crystal & symmetry & functional & transverse sound speed [km/s] \\
\hline
In2GeSiSe6 & P31m & ML-r2SCAN+rVV10 & 1.72 \\
beta-calcium metaphosphate & - & ML-r2SCAN & 3.42 \\